{"formula": "V3Si/β-Ga2O3(100) contact", "xc": "ML-r²SCAN", "interface energy per unit area [J/m^2]": -0.08}
{"formula": "NbRh on InAlAs2(001)", "xc": "ML-r2SCAN with HSE06 band edges", "remark": "this method failed a lab check", "electron barrier height [eV]": 0.56}